ML-r2SCAN+D3 predicts that amorphous antimony-tellurium-sulfur (15 at.% Sb, 29 at.% Te and 56 at.% S) (remark: a learned potential made the glass) has a formation energy per atom of 0.01 eV atom⁻¹.
ML-r2SCAN predicts that amorphous Sr$_{23.5}$Si$_{19.3}$O$_{47.5}$N$_{9.7}$ (remark: a learned potential made the glass) has a formation energy per atom of -2.83 eV atom⁻¹.
ML-r2SCAN gives amorphous Al46Si33Y21 oxide (remark: a learned potential made the glass) a formation energy per atom of -3.21 eV atom⁻¹.
ML-r2SCAN predicts that a-Al-Ti-Mg-O (cation ratio Al:Ti:Mg = 76:19:5) (remark: a learned potential made the glass) has a formation energy per atom of -3.10 eV atom⁻¹.
ML-r2SCAN+D3 predicts that amorphous As33Se67 (remark: a learned potential made the glass) has a formation energy per atom of 0.00 eV atom⁻¹.
ML-r2SCAN gives amorphous Si75Ti22Sc3 oxynitride with 21% N (remark: a learned potential made the glass) a formation energy per atom of -2.50 eV atom⁻¹.
ML-r2SCAN predicts that amorphous Al$_{17.4}$Ta$_{12.9}$Si$_{3.7}$O$_{65.9}$ (remark: a learned potential made the glass) has a formation energy per atom of -3.02 eV atom⁻¹.
ML-r2SCAN+D3 predicts that amorphous As56Ga6Se38 (remark: a learned potential made the glass) has a formation energy per atom of -0.04 eV atom⁻¹.
ML-r2SCAN gives amorphous Si$_{14.3}$Ta$_{12}$Ti$_{6.2}$O$_{60.8}$N$_{6.8}$ (remark: a learned potential made the glass) a formation energy per atom of -2.73 eV atom⁻¹.
ML-r2SCAN gives amorphous Si$_{17.6}$Ta$_9$Sr$_{7.9}$O$_{65.5}$ (remark: a learned potential made the glass) a formation energy per atom of -3.05 eV atom⁻¹.
ML-r2SCAN+D3 predicts that amorphous gallium-germanium-antimony-tellurium (6 at.% Ga, 31 at.% Ge, 9 at.% Sb and 54 at.% Te) (remark: a learned potential made the glass) has a formation energy per atom of 0.01 eV atom⁻¹.
ML-r2SCAN+D3 gives amorphous germanium-antimony-selenium (14 at.% Ge, 13 at.% Sb and 73 at.% Se) (remark: a learned potential made the glass) a formation energy per atom of -0.11 eV atom⁻¹.